| Formula | Symmetry | System | Functional | Remark | Result |
|---|---|---|---|---|---|
| Ba7Fe14WO23 | Imm2 | - | ML-r2SCAN | - | E_f -2.0 eV/atom |
| amorphous Ti1O1.71N0.19 on GaN | - | - | ML-r2SCAN with hybrid band edges | a learned potential made the glass; this method failed a lab check | conduction-edge offset (barrier for electrons) 0.4 eV |
| amorphous Si47Ta38Mg15 oxide | - | - | an ML model of a learned potential | - | density 4.4 g/cm3 |
| SrCa2N2 | P-3m1 | vacancy on the nitrogen sublattice, in the growth that favours it most | ML-r2SCAN+rVV10 with HSE06 band edges | further charges may be stable | formation energy with the Fermi level at midgap 0.6 eV |
| cubic barium zirconate (100) grown on orthorhombic BaPdS2(010) | - | - | ML-r2SCAN+rVV10 | this method failed a lab check | work of separation 0.9 J m⁻² |
| HfC (hafnium carbide) | Fm-3m | - | ML-r2SCAN+rVV10 | - | shear modulus G 204 GPa |
| a-Al2O3 with a Bi3Pt overlayer | - | - | ML-r2SCAN | a learned potential made the glass; this method failed a lab check | EWF 4.3 eV |
| ZrPd9Ga2 | P4/mmm | - | ML-r2SCAN | - | plasma frequency ω_p 3.4 eV |